Estimated by a model fitted to DFT

compound, system, functional, remark, +1/0 charge-state transition energy above the VBM [eV]
monoclinic HfO2, nearest-neighbour configuration of a single Na interstitial and W at a site normally held by Hf, ML-HSE06, shallow levels aren't counted, 4.52